Surrogate-model predictions

hexagonal La$_{2}$Pd$_{2}$SiAs (P$\bar{6}$m2); ML-r2SCAN; plasma frequency ω$_{p}$: 3.14 eV
tetragonal CaLiZn (I4/mmm); ML-r2SCAN; plasma frequency ω$_{p}$: 4.84 eV
rhombohedral TmBr$_{3}$Al$_{8}$ (R3m); ML-r2SCAN; ħω_p (r²SCAN): 4.02 eV
orthorhombic Sc$_{3}$Mg$_{3}$NiAu$_{2}$ (Imm2); ML-r2SCAN; plasma frequency ω$_{p}$: 3.63 eV
orthorhombic Ba$_{3}$Ir$_{4}$Si$_{4}$ (Immm); ML-r2SCAN; plasma frequency ω$_{p}$: 2.91 eV
tetragonal TiWCu (P4/nmm); ML-r2SCAN; plasma frequency ω$_{p}$: 4.18 eV
orthorhombic MgGd$_{8}$ (Fmm2); ML-r2SCAN; plasma frequency ω$_{p}$: 1.74 eV
CoSi4 (P3121); ML-r2SCAN; plasma frequency ω$_{p}$: 1.97 eV
orthorhombic PdYRh$_{6}$B$_{4}$ (Pmmm); ML-r2SCAN; plasma frequency ω$_{p}$: 3.56 eV
Sr3ErRu4 (P4/mmm, #123); ML-r2SCAN; plasma frequency ω$_{p}$: 4.49 eV
Fe8RhZn2 (C2/m); ML-r2SCAN; plasma frequency ω$_{p}$: 4.89 eV
tetragonal MgCuAl (P4/mnc); ML-r2SCAN; plasma frequency ω$_{p}$: 5.34 eV
InGa3Sb17 (P3m1); ML-r²SCAN+rVV10; plasma frequency ω$_{p}$: 2.11 eV
orthorhombic ScVB$_{4}$ (Immm); ML-r2SCAN; ħω_p (r²SCAN): 3.39 eV
monoclinic La$_{6}$NiGeBi$_{2}$O$_{2}$ (P2$_{1}$/m); ML-r²SCAN+rVV10; plasma frequency ω$_{p}$: 1.31 eV
orthorhombic IrRh$_{18}$Pb$_{6}$ (Fmmm); ML-r2SCAN; plasma frequency ω$_{p}$: 2.91 eV